Surrogate-model predictions

cubic TmAu (110)/hexagonal Sm (0001)
functional: ML-r2SCAN+rVV10
ideal work of separation (W_sep): 2.2 J m⁻²

C2/m Nb6C5(11-1) on R-3m Ti5Al2C3(0001)
functional: ML-r2SCAN+rVV10
ideal work of separation (W_sep): 4 J m⁻²

orthorhombic Ni2Si (001)/cubic DyH2 (111)
functional: ML-r2SCAN+rVV10
ideal work of separation (W_sep): 2.6 J m⁻²

cubic YPd3 (100)/cubic CdSe (100)
functional: ML-r2SCAN+rVV10
remark: this method failed a lab check: work of separation
ideal work of separation (W_sep): 1.7 J m⁻²

orthorhombic WTe2 (001)/orthorhombic Cu3Al (001)
functional: ML-r2SCAN+rVV10
ideal work of separation (W_sep): 0.8 J m⁻²

tetragonal Pd4S (001)/tetragonal CaO2 (001)
functional: ML-r2SCAN+rVV10
remark: this method failed a lab check: work of separation
ideal work of separation (W_sep): 1.1 J m⁻²

Pm-3m LaPb3(100) on Fm-3m Na2O(111)
functional: ML-r2SCAN+rVV10
remark: this method failed a lab check: work of separation
ideal work of separation (W_sep): 0.7 J m⁻²

tetragonal HfO2 (001)/rhombohedral NaYS2 (10-14)
functional: ML-r2SCAN+rVV10
ideal work of separation (W_sep): 0.8 J m⁻²